Within ML-r2SCAN+rVV10, MgGaCuSi3AsP5 in #1 is found to have a mean linear CTE at room temperature of 5 ×10⁻⁶ K⁻¹.
Within ML-r2SCAN meta-GGA, amorphous SiO2/HfO2 with a mixed-oxide dipole layer (50% Pa, 50% Nb) (remark: a learned potential made the glass; this method failed a lab check; the HfO2 is largely crystalline) is found to have a Vth shift of -0.20 V.
ScMn3B2 in #191 was studied in ML-r2SCAN meta-GGA, where its predicted energy gap equals 0.0 eV.
LaScCu4 in #65 was studied in ML-r2SCAN meta-GGA, where its predicted energy gap equals 0.0 eV.
Within ML-r2SCAN+rVV10, OsS24I3 in R3m is found to have a bulk elastic modulus of 13 GPa.
Zr2SnO5 in P21/c was studied in ML-r2SCAN+U (remark: without LO-TO splitting), where its highest Γ-point phonon frequency equals 759 cm^-1.
Within ML-r2SCAN+rVV10, a NbP(001)/YAlO3(001) stack (remark: this method failed a lab check) is found to have a work of separation per unit area of 2.3 J/m^2.
Within ML-r2SCANh, In2CoSnTe4 in I-4 is found to have a static dielectric constant of 17.